Approximate values from a learned model for known or invented materials

We ran ML-r2SCAN meta-GGA on MgZnSnF6 (space group P312) and found that its estimated least direct gap slope with log volume is 4.21 eV.
We ran ML-r2SCAN+rVV10 on orthorhombic BaAg2TiS4 (space group I222) and found that its estimated least direct gap slope with log volume is 3.03 eV.
We ran ML-r2SCAN+rVV10 on monoclinic C4H16Al2N2O7Sb2 (space group C2/c) and found that its estimated least direct gap slope with log volume is 0.56 eV.
When Ag12Mo5S17 (space group P-1) is calculated with ML-r2SCAN+U, the estimated least direct gap slope with log volume is 0.65 eV.
When monoclinic CaCuZnF6 (space group C2) is calculated with ML-r2SCAN+U, the estimated least direct gap slope with log volume is 1.31 eV.
We ran ML-r2SCAN meta-GGA on La4Sc2ZnAgO11 (space group P21/c) and found that its estimated least direct gap slope with log volume is 0.34 eV.
We ran ML-r2SCAN meta-GGA on 6H-Ba3NdRu2O9 (remark: 4f levels left out) and found that its estimated least direct gap slope with log volume is -0.02 eV.
When C4H10Cu2F2N2 (space group C2/c) is calculated with ML-r2SCAN+rVV10, the estimated least direct gap slope with log volume is 1.14 eV.
We ran ML-r2SCAN+rVV10 on C24H40N2Te4 (space group P-1) and found that its estimated least direct gap slope with log volume is 0.36 eV.
We ran ML-r2SCAN+rVV10 on triclinic Te14H4S12 (space group P-1) and found that its estimated least direct gap slope with log volume is 1.99 eV.
When rhombohedral CdGa4As4S (space group R3m) is calculated with ML-r2SCAN meta-GGA, the estimated least direct gap slope with log volume is -6.55 eV.
When rhombohedral GdCaPO (space group R-3m) is calculated with ML-r2SCAN meta-GGA, the estimated least direct gap slope with log volume is 0.24 eV.
We ran ML-r2SCAN meta-GGA on CaIr4In2Sn4 (space group I-42m) and found that its estimated least direct gap slope with log volume is -0.52 eV.
We ran ML-r2SCAN meta-GGA on triclinic Zn2CrN3 (space group P-1) and found that its estimated least direct gap slope with log volume is -0.31 eV.
We ran ML-r2SCAN meta-GGA on trigonal BaSrCd2O2Te2 (space group P3m1) and found that its estimated least direct gap slope with log volume is -3.24 eV.
When triclinic C14H10Cl2N2O (space group P-1) is calculated with ML-r2SCAN+rVV10, the estimated least direct gap slope with log volume is 1.00 eV.
We ran ML-r2SCAN+U on Ba2ScCr2F11 (space group Pmma) and found that its estimated least direct gap slope with log volume is 1.00 eV.
We ran ML-r2SCAN meta-GGA on monoclinic K2Ba8Sb4O21 (space group C2/m) and found that its estimated least direct gap slope with log volume is -1.06 eV.
When monoclinic BaWSeO5F2 (space group P21/c) is calculated with ML-r2SCAN meta-GGA, the estimated least direct gap slope with log volume is 1.47 eV.
When tetragonal AgTlCdGeS4 (space group I-4) is calculated with ML-r2SCAN meta-GGA, the estimated least direct gap slope with log volume is 1.17 eV.
When hexagonal Ba3CaTiWO9 (space group P63mc) is calculated with ML-r2SCAN meta-GGA, the estimated least direct gap slope with log volume is -0.03 eV.
We ran ML-r2SCAN meta-GGA on Sr14Li7Ni7C6N30 (space group P-1) and found that its estimated least direct gap slope with log volume is 0.14 eV.
When monoclinic MgB2N2H10 (space group C2) is calculated with ML-r2SCAN+rVV10, the estimated least direct gap slope with log volume is -0.51 eV.
When triclinic C10H28Cl2P2O2S2 (space group P-1) is calculated with ML-r2SCAN+rVV10, the estimated least direct gap slope with log volume is -0.77 eV.
We ran ML-r2SCAN+rVV10 on tetragonal CsSb4Br13 (space group I4/m) and found that its estimated least direct gap slope with log volume is 0.76 eV.
We ran ML-r2SCAN meta-GGA on triclinic K13Rb2In3AsF27 (space group P-1) and found that its estimated least direct gap slope with log volume is -1.13 eV.
When tetragonal Mo2As4O15 (space group I-4) is calculated with ML-r2SCAN+U, the estimated least direct gap slope with log volume is -0.28 eV.
When rhombohedral Ca6ZrC3O14 (space group R3c) is calculated with ML-r2SCAN meta-GGA, the estimated least direct gap slope with log volume is -1.76 eV.
We ran ML-r2SCAN+U on triclinic YMnW2O8 (space group P-1) and found that its estimated least direct gap slope with log volume is 1.75 eV.
We ran ML-r2SCAN meta-GGA on monoclinic Y3Tm4ScO12 (space group Cc) (remark: 4f levels left out) and found that its estimated least direct gap slope with log volume is -2.95 eV.
We ran ML-r2SCAN+U on monoclinic Sr2CoTiO6 (space group C2/m) and found that its estimated least direct gap slope with log volume is 0.28 eV.
We ran ML-r2SCAN+U on orthorhombic Ni2PtO4 (space group Cmmm) and found that its estimated least direct gap slope with log volume is 0.13 eV.